Estimated by a model fitted to DFT

compound, functional, remark, interfacial work of separation [J m⁻²]
film of CrB-type TaB(001) on hexagonal Dy(10-10), ML-estimated r2SCAN+rVV10, -, 3.3
film of rhombohedral Sb2Te3(0001) on orthorhombic GeS(001), ML-estimated r2SCAN+rVV10, -, 0.2
film of bct In(101) on fluorite-type PtIn2(111), ML-estimated r2SCAN+rVV10, -, 1.2
film of cubic Ba3SnO(100) on face-centered cubic Pt(100), ML-estimated r2SCAN+rVV10, -, 3.1
Pm-3n V3Ge(100) on Fm-3m HoTe(100), ML-estimated r2SCAN+rVV10, -, 1.8
Im-3m Na(110) on C2/m CuAl(11-2), ML-estimated r2SCAN+rVV10, -, 1.3
film of hexagonal BN(0001) on rhombohedral Bi4Te3(10-11), ML-estimated r2SCAN+rVV10, -, 0.2
film of tetragonal CuAlS2(101) on hexagonal GaS(0001), ML-estimated r2SCAN+rVV10, -, 0.2
Pd(111) on Sr2TiO4(001) (K2NiF4 structure), ML-estimated r2SCAN+rVV10, this method failed a lab check: a work of adhesion's change between two substrates, 1.1
film of orthorhombic RuSb2(101) on hexagonal BaNiO3(11-20), ML-estimated r2SCAN+rVV10, -, 1.3
film of CaFe2O4-type SrY2O4(100) on hexagonal MoSe2(0001), ML-estimated r2SCAN+rVV10, -, 0.4
film of tetragonal FePt(101) on hexagonal Ti(10-10), ML-estimated r2SCAN+rVV10, -, 4.9
film of hexagonal Pt2Ge(11-21) on half-Heusler HoNiSb(110), ML-estimated r2SCAN+rVV10, this method failed a lab check: work of separation, 2.4
P63/mmc Zr(0001) on P63mc AlN(0001)B, ML-estimated r2SCAN+rVV10, this method failed a lab check: work of separation, 4
Sc(0001) on TiSi2(001) (C54 structure), ML-estimated r2SCAN+rVV10, "this method has passed no lab check, and failed one on pairs that react", 3.4
film of body-centered cubic Na(110) on hexagonal Ta3AlC2(0001), ML-estimated r2SCAN+rVV10, -, 1.4
film of pyrochlore Bi2Ir2O7(110) on rhombohedral SrZrN2(10-14), ML-estimated r2SCAN+rVV10, this method failed a lab check: work of separation, 2.6
RuAl(110) on GaN(11−20), ML-estimated r2SCAN+rVV10, this method failed its lab check, 2.4
film of tetragonal MnPd(101) on orthorhombic FeB(001), ML-estimated r2SCAN+rVV10, -, 3.1
Pnma CaZrO3(100) on Cc Ga2Se3(010), ML-estimated r2SCAN+rVV10, -, 1
film of body-centered cubic Na(110) on tetragonal Mo2B(001), ML-estimated r2SCAN+rVV10, -, 1.5
Im-3m Na(110) on Fm-3m Al(100), ML-estimated r2SCAN+rVV10, -, 1.1
film of monoclinic Pd7Se2(10-1) on orthorhombic AlGaN2(100) [wurtzite (11-20)], ML-estimated r2SCAN+rVV10, this method failed a lab check: work of separation, 2
film of tetragonal Ir3Si(001) on tetragonal RbAlF4(001), ML-estimated r2SCAN+rVV10, this method failed a lab check: work of separation, 0.3